Surrogate-model predictions

3C-carborundum, O–Al defect pair (OSi–AlC); surrogate DFT-HSE06 (remark: shallow levels aren't counted); (2+/1+) defect level above the top of the valence band: 0.3 eV